| Compound | Symmetry | Theory | Upper limit of the phonon spectrum [cm^-1] |
|---|---|---|---|
| Hf3LaN2 | Immm, #71 | ML-DFT-r2SCAN | 560 |